Estimates, from a fitted model

# ML-estimated shear modulus [gigapascals]; ML-estimated Debye temperature θ_D [K]
Sc0.91Nb0.09Fe2: 59 418
Sc2O [Pbcn]: 67 527
Ba0.42Ni4Sb4.59Sn7.41: 42.1 268
Mg2.88Zn0.12Bi0.4975Sb1.4925Te0.01: 14.9 205
Sc0.2Yb1.8O3: 68 403
ZrSiCo: 99 453
HoNiPd6: 55 281
Ba0.98Sr0.02Sn3: 16.7 191
CeCu2C1.15O0.85: 50 311
TiPt2 [P6422]: 91 308
Cr2Mo4O11: 98 588
Al2Fe3Ge3O12: 84 606
Hf0.62Sn0.38O2: 106 514
Ba0.92Ni4Sb9.7Sn2.3: 41.5 252
Hg3Bi2: 8.8 89.8
Yb0.92Tm0.08: 11.0 117